1. SiO₂-Y₂O₃-Al₂O₃ glass (22.2 mol% Y₂O₃ and 4.4 mol% Al₂O₃, balance SiO₂): ML-hybrid DFT (HSE06) (remark: a learned potential made the glass) estimated gap with tail states 5.78 eV
2. amorphous As29Ge8S63: ML-r²SCAN+D3 (remark: a learned potential made the glass) estimated gap without tail states 2.25 eV
3. amorphous As92Ta8 oxynitride with 29% N: ML-hybrid DFT (HSE06) (remark: a learned potential made the glass) estimated gap with tail states 3.15 eV
4. amorphous Si50La43Ta7 oxide: ML-DFT (r2SCAN) (remark: a learned potential made the glass) estimated gap with tail states 4.43 eV
5. Al₂O₃-SiO₂-Ta₂O₅ glass (29.1 mol% SiO₂ and 11.1 mol% Ta₂O₅, balance Al₂O₃): ML-hybrid DFT (HSE06) (remark: a learned potential made the glass) estimated gap with tail states 5.20 eV
6. Ge₆₇As₂₉Ga₄ glass: ML-r²SCAN+D3 (remark: a learned potential made the glass) estimated gap without tail states 1.33 eV
7. Ga₈₃S₁₇ glass: ML-r²SCAN+D3 (remark: a learned potential made the glass) estimated gap without tail states 1.76 eV
8. S₆₁As₁₆Ga₁₃Ge₁₀ glass: ML-hybrid DFT (HSE06) (remark: a learned potential made the glass) estimated gap without tail states 2.67 eV
9. amorphous Sb75Al15Ti10 oxynitride with 17% N: ML-DFT (r2SCAN) (remark: a learned potential made the glass) estimated gap with tail states 2.22 eV
10. GeO₂-Al₂O₃-TiO₂ glass (19 mol% Al₂O₃ and 17.9 mol% TiO₂, balance GeO₂): ML-DFT (r2SCAN) (remark: a learned potential made the glass) estimated gap with tail states 3.35 eV
11. Se₅₀Ga₂₉Te₂₁ glass: ML-hybrid DFT (HSE06) (remark: a learned potential made the glass) estimated gap without tail states 1.76 eV
12. Al₂O₃-La₂O₃-SiO₂ glass (30.2 mol% Al₂O₃ and 24.8 mol% La₂O₃, balance SiO₂): ML-hybrid DFT (HSE06) (remark: a learned potential made the glass) estimated gap with tail states 5.55 eV
13. Si₀.₅₅Y₀.₃La₀.₁₅O₀.₉₂N₀.₅₇ glass: ML-DFT (r2SCAN) (remark: a learned potential made the glass) estimated gap with tail states 3.32 eV
14. Se₇₄As₁₄Si₁₂ glass: ML-hybrid DFT (HSE06) (remark: a learned potential made the glass) estimated gap without tail states 2.40 eV
15. Se₅₅Ge₃₂Sb₁₃ glass: ML-r²SCAN+D3 (remark: a learned potential made the glass) estimated gap without tail states 1.49 eV
16. Se₆₇Sb₂₀S₁₃ glass: ML-hybrid DFT (HSE06) (remark: a learned potential made the glass) estimated gap without tail states 1.60 eV
17. Al₂O₃-Ta₂O₅-La₂O₃-SiO₂ glass (17.4 mol% Ta₂O₅, 16.5 mol% SiO₂ and 14.7 mol% La₂O₃, balance Al₂O₃): ML-hybrid DFT (HSE06) (remark: a learned potential made the glass) estimated gap with tail states 5.29 eV
18. Si₀.₅₆Mg₀.₄₄O₁.₁₂N₀.₃ glass: ML-DFT (r2SCAN) (remark: a learned potential made the glass) estimated gap with tail states 3.45 eV
19. Al₂O₃/TiO₂-doped SiO₂ glass (12.4 mol% Al₂O₃ and 6.7 mol% TiO₂): ML-DFT (r2SCAN) (remark: a learned potential made the glass) estimated gap with tail states 3.42 eV
20. SrO-doped SiO₂ glass (2 mol% SrO): ML-hybrid DFT (HSE06) (remark: a learned potential made the glass) estimated gap with tail states 6.07 eV
21. Y₀.₅₇Si₀.₄₃O₀.₈₆N₀.₅₇ glass: ML-DFT (r2SCAN) (remark: a learned potential made the glass) estimated gap with tail states 3.26 eV
22. amorphous Te oxynitride with 27% N: ML-DFT (r2SCAN) (remark: a learned potential made the glass) estimated gap with tail states 1.86 eV
23. Se₈₄Si₁₀As₆ glass: ML-r²SCAN+D3 (remark: a learned potential made the glass) estimated gap without tail states 1.75 eV
24. amorphous Mg70Sb30 oxide: ML-DFT (r2SCAN) (remark: a learned potential made the glass) estimated gap with tail states 3.04 eV